Estimates, from a fitted model

ML-estimated formation enthalpy [eV/atom]
aluminum(II) oxide (AlO): -2.82
Sn4S7: -0.52
CoLu: -0.27
CdBr4: -0.67
Na3SbBr3: -1.30
Nb2Te10As: -0.27
YCo: -0.17
Bi4Sn3Te6S6: -0.33